Properties predicted by machine learning

* SbNi2BAs2O10 (Cm): ML-r2SCAN+U and HSE06 static k value 9.7
* IrSiTe (C2/m): ML-r2SCAN static k value 21.9
* Pb4GeTe5 (R-3m): ML-r2SCAN+rVV10 static k value 204
* Ba4SiGe2CN8 (I4): ML-r2SCAN static k value 15.8